Learned estimates of DFT results for materials that may not exist (not simulated directly)

- ordered Hf0.5Ti0.5As (R-3m), (10-11)-oriented surface: ML-r2SCAN+rVV10 work function Φ 3.57 eV
- CsPtIn3 (Pm-3m), (2 1 0)-oriented surface: ML-r2SCAN work function Φ 2.97 eV
- HfZrGa (Fmmm), (111) surface: ML-r2SCAN work function Φ 3.72 eV
- RuRh2Ga (Fm-3m), (3 3 1)-oriented surface: ML-r2SCAN work function Φ 4.77 eV
- ZnAl2Si (P4/mmm), (1 0 1)-oriented surface: ML-r2SCAN+rVV10 work function Φ 4.25 eV
- Ca3Au (Pnma), (1 2 0)-oriented surface: ML-r2SCAN work function Φ 2.84 eV
- ScAg7Te16 (P3m1), (11-20) surface: ML-r2SCAN+rVV10 work function Φ 4.98 eV
- ScZr4Se8 (C2/m), (0 0 1)-oriented surface: ML-r2SCAN work function Φ 3.38 eV
- HfTaB3 (Cmcm), (1 3 1)-oriented surface: ML-PBEsol work function Φ 4.33 eV
- Sb3Se4 (R-3m), (0001)-oriented surface: ML-r2SCAN+rVV10 work function Φ 4.57 eV
- Sc3InSe4 (P4/mmm), (2 1 1)-oriented surface: ML-r2SCAN work function Φ 3.56 eV
- Hf2AuGe4 (Cmcm), (1 5 0)-oriented surface: ML-r2SCAN work function Φ 4.49 eV
- ZrGe2 (R-3m), (10-11) surface: ML-r2SCAN+rVV10 work function Φ 4.67 eV
- In2SnGePd2Au3 (Amm2), (1 3 1)-oriented surface: ML-r2SCAN work function Φ 4.50 eV
- Cu16As7BrNF7 (P63/mmc), (10-12)-oriented surface: ML-r2SCAN+rVV10 work function Φ 5.19 eV
- Mo4NPt2 (Pbam), (1 3 0)-oriented surface: ML-r2SCAN work function Φ 4.56 eV